Estimates for ideal, clean interfaces

{"compound": "orthorhombic ScGe(111)/cubic HoTl(100) junction", "method": "ML-estimated r2SCAN+rVV10", "W_sep [J m-2]": 2.28}
{"compound": "orthorhombic Ni₂Si(100)/rhombohedral Mo₃Te₄(101̄1) junction", "method": "ML-estimated r2SCAN+rVV10", "W_sep [J m-2]": 1.9}
{"compound": "orthorhombic Ca₃Ti₂O₇(100)/cubic Rb₂S(110) junction", "method": "ML-estimated r2SCAN+rVV10", "W_sep [J m-2]": 0.41}
{"compound": "hexagonal AgAlO₂(101̄0)/cubic CaSe(100) junction", "method": "ML-estimated r2SCAN+rVV10", "W_sep [J m-2]": 0.5}
{"compound": "Tl(0001)/N-terminated Ti₃AlN(001)", "method": "ML-estimated r2SCAN+rVV10", "remark": "this method has passed no lab check, and failed one on pairs that react", "W_sep [J m-2]": 1.23}
{"compound": "hexagonal Sr(0001)/cubic HoTl(110) junction", "method": "ML-estimated r2SCAN+rVV10", "W_sep [J m-2]": 1.4}
{"compound": "F-43m ZnTe(110) on I4/mcm RbN3(001)", "method": "ML-estimated r2SCAN+rVV10", "W_sep [J m-2]": 0.51}
{"compound": "Ru(0001)/TiSi-terminated Ti₅Si₃(101̄1)", "method": "ML-estimated r2SCAN+rVV10", "remark": "this method has passed no lab check, and failed one on pairs that react", "W_sep [J m-2]": 4.56}
{"compound": "tetragonal Nb₄N₅(001)/cubic TiC(100) junction", "method": "ML-estimated r2SCAN+rVV10", "W_sep [J m-2]": 2.15}
{"compound": "Fm-3m Co2MnSn(100) on Im-3m Mo(100)", "method": "ML-estimated r2SCAN+rVV10", "W_sep [J m-2]": 4.89}
{"compound": "rhombohedral RbSmO₂(101̄4)/InSe(0001) (P6₃/mmc) junction", "method": "ML-estimated r2SCAN+rVV10", "W_sep [J m-2]": 0.45}
{"compound": "tetragonal TaMoN(001)/orthorhombic YSi(010) junction", "method": "ML-estimated r2SCAN+rVV10", "W_sep [J m-2]": 1.71}
{"compound": "orthorhombic Fe₃Al₂Si₄(001)/hexagonal HfB₂(112̄0) junction", "method": "ML-estimated r2SCAN+rVV10", "W_sep [J m-2]": 4.31}
{"compound": "Pm-3n V3Sb(110) on P-3m1 SiTe2(10-10)", "method": "ML-estimated r2SCAN+rVV10", "W_sep [J m-2]": 3.94}
{"compound": "orthorhombic Y₄C₅(110)/cubic PaN(100) junction", "method": "ML-estimated r2SCAN+rVV10", "W_sep [J m-2]": 1.95}
{"compound": "cubic PtSn₂(111)/orthorhombic BaCO₃(100) junction", "method": "ML-estimated r2SCAN+rVV10", "remark": "this method failed a lab check: work of separation", "W_sep [J m-2]": 0.44}
{"compound": "P4/mmm FeNi(100) on I4/mcm Ir3Si(001)", "method": "ML-estimated r2SCAN+rVV10", "W_sep [J m-2]": 4.58}
{"compound": "trigonal NiTe₂(0001)/monoclinic MoO₂(101̄) junction", "method": "ML-estimated r2SCAN+rVV10", "W_sep [J m-2]": 0.35}
{"compound": "tetragonal Ni₃P(110)/tetragonal TiAlN₂(110) [rock salt (100)] junction", "method": "ML-estimated r2SCAN+rVV10", "W_sep [J m-2]": 2.3}
{"compound": "Pbcn W2C(010) on P4/ncc Sr3SiO5(110)", "method": "ML-estimated r2SCAN+rVV10", "remark": "this method failed a lab check: work of separation", "W_sep [J m-2]": 1.98}
{"compound": "La(001)/NiSi(210)", "method": "ML-estimated r2SCAN+rVV10", "remark": "this method has passed no lab check, and failed one on pairs that react", "W_sep [J m-2]": 3.17}
{"compound": "La(111)/Y₂Si₂O₇(110)", "method": "ML-estimated r2SCAN+rVV10", "remark": "this method failed a lab check: a work of adhesion's change between two substrates", "W_sep [J m-2]": 1.23}
{"compound": "cubic MgSe₂(100)/orthorhombic BaCl₂(100) junction", "method": "ML-estimated r2SCAN+rVV10", "W_sep [J m-2]": 0.72}
{"compound": "tetragonal TaNi₂(110)/tetragonal NbRu(111) junction", "method": "ML-estimated r2SCAN+rVV10", "W_sep [J m-2]": 4.94}
{"compound": "Fm-3m K2Pt(111) on P63/mmc BN(0001)", "method": "ML-estimated r2SCAN+rVV10", "W_sep [J m-2]": 0.31}
{"compound": "tetragonal FeGa₃(101)/tetragonal ZrO₂(100) junction", "method": "ML-estimated r2SCAN+rVV10", "W_sep [J m-2]": 1.18}
{"compound": "cubic Mo(111)/rhombohedral KDyS₂(101̄4) junction", "method": "ML-estimated r2SCAN+rVV10", "remark": "this method failed a lab check: work of separation", "W_sep [J m-2]": 1.57}
{"compound": "cubic TaIr₃(111)/tetragonal TaO₂(100) junction", "method": "ML-estimated r2SCAN+rVV10", "W_sep [J m-2]": 3.08}
{"compound": "monoclinic ZrTe₃(001)/orthorhombic Nb₃B₄(101) junction", "method": "ML-estimated r2SCAN+rVV10", "W_sep [J m-2]": 1.83}
{"compound": "P63/mmc Nb4AlC3(0001) on F-43m BeTe(110)", "method": "ML-estimated r2SCAN+rVV10", "remark": "this method failed a lab check: work of separation", "W_sep [J m-2]": 2.08}
{"compound": "monoclinic ScTaO₄(010)/cubic BeS(100) junction", "method": "ML-estimated r2SCAN+rVV10", "W_sep [J m-2]": 2.01}
{"compound": "cubic BN(110)/rhombohedral BaSnF₆(011̄2) junction", "method": "ML-estimated r2SCAN+rVV10", "W_sep [J m-2]": 1.31}